Within ML-r²SCAN, the (11-20) surface of U3Ag2 (R-3) is found to have a WF of 3.49 eV.